Surrogate-model predictions

Cmcm LaRh(111) on top of Pm-3m TaIr3(100)
functional: ML-estimated r²SCAN+rVV10
work of interfacial separation: 3.77 J/m²

P63/mmc Co(10-10) on top of Pm-3m BaSnO3(100)
functional: ML-estimated r²SCAN+rVV10
remark: this method failed a lab check: work of separation
work of interfacial separation: 2.07 J/m²

P6/mmm MgB2(10-11) on top of I41/a BaWO4(101)
functional: ML-estimated r²SCAN+rVV10
remark: this method failed a lab check: work of separation
work of interfacial separation: 0.56 J/m²

R-3m PdCoO2(01-12) on Fm-3m RbCl(100)
functional: ML-estimated r²SCAN+rVV10
remark: this method failed a lab check: work of separation
work of interfacial separation: 0.46 J/m²

Pm-3m SrTl(110) on top of Pbam Ru5Si3(110)
functional: ML-estimated r²SCAN+rVV10
work of interfacial separation: 2.54 J/m²

Fm-3m Rh(111) on top of Im-3m Nb(100)
functional: ML-estimated r²SCAN+rVV10
work of interfacial separation: 5.26 J/m²

Im-3m Na(110) on top of I222 Ag2BaSnS4(010)
functional: ML-estimated r²SCAN+rVV10
remark: this method failed a lab check: work of separation
work of interfacial separation: 1.09 J/m²

Fm-3m HfC(100) on top of Fm-3m KCl(100)
functional: ML-estimated r²SCAN+rVV10
remark: this method failed a lab check: work of separation
work of interfacial separation: 0.33 J/m²

Pm-3m VTc(111) on Fm-3m Yb(110)
functional: ML-estimated r²SCAN+rVV10
work of interfacial separation: 2.73 J/m²

CuPd(110) on Al-ended Ti3AlC2(0001) (312 MAX structure)
functional: ML-estimated r²SCAN+rVV10
remark: this method has passed no lab check, and failed one on pairs that react
work of separation (WoS): 3.98 J/m²

Fm-3m Pd(110) on Pm-3m YbIn(111)
functional: ML-estimated r²SCAN+rVV10
work of interfacial separation: 3.7 J/m²

Na(110)/CaSnO3(001) interface
functional: ML-estimated r²SCAN+rVV10
remark: this method failed a lab check: a work of adhesion's change between two substrates
work of separation (WoS): 1.33 J/m²

P63/mmc Cd(0001) on Pnnm In4Te3(010)
functional: ML-estimated r²SCAN+rVV10
remark: this method failed a lab check: work of separation
work of interfacial separation: 0.3 J/m²

Mg(0001)/OsO2(110) interface
functional: ML-estimated r²SCAN+rVV10
remark: this method has passed no lab check, and failed one on pairs that react
work of separation (WoS): 2.77 J/m²

Ca(111)/Mo2B(101) interface
functional: ML-estimated r²SCAN+rVV10
remark: this method has passed no lab check, and failed one on pairs that react
work of separation (WoS): 2.48 J/m²

Fm-3m TiN(100) on Pm-3m NdCd(110)
functional: ML-estimated r²SCAN+rVV10
work of interfacial separation: 1.54 J/m²

P21/c TaON(111) on top of Pnnm InS(100)
functional: ML-estimated r²SCAN+rVV10
work of interfacial separation: 0.45 J/m²

Pm-3m PdCu3(110) on top of P63/mmc Co(0001)
functional: ML-estimated r²SCAN+rVV10
work of interfacial separation: 3.04 J/m²

Fd-3m LaRu2(111) on P63/mmc Nb4AlC3(0001)
functional: ML-estimated r²SCAN+rVV10
work of interfacial separation: 2.99 J/m²

Pt(001)/NbSi2(0001) interface
functional: ML-estimated r²SCAN+rVV10
remark: this method has passed no lab check, and failed one on pairs that react
work of separation (WoS): 5.02 J/m²

R-3m CdCN2(01-12) on top of F-43m TbNiSb(110)
functional: ML-estimated r²SCAN+rVV10
work of interfacial separation: 1.16 J/m²

Fm-3m ThP(100) on top of R-3c InF3(11-20)
functional: ML-estimated r²SCAN+rVV10
remark: this method failed a lab check: work of separation
work of interfacial separation: 2.11 J/m²

I4/mcm Mo2B(211) on top of Fm-3m PbS(110)
functional: ML-estimated r²SCAN+rVV10
remark: this method failed a lab check: work of separation
work of interfacial separation: 2.01 J/m²

P63/mmc Zr3Al3C5(0001) on Pm-3m MgAg(110)
functional: ML-estimated r²SCAN+rVV10
work of interfacial separation: 2.08 J/m²